Estimated by a model fitted to DFT

crystal & space group & system & theory & result \\
\hline
beta-Ga2O3 & C2/m & F on O's site next to Mo on Ga's site & ML-predicted HSE06 & Eb ((F_O-Mo_Ga) (q = +1) formed from F_O (q = +1) + Mo_Ga (q = 0), positive = bound) 0.07 eV \\
AlN & - & defect pair of a W dopant on an Al site and a Hf dopant on an Al site & estimated HSE06 & Eb ((Hf_Al-W_Al) (q = +3) formed from Hf_Al (q = +1) + W_Al (q = +2), positive = bound) -0.92 eV \\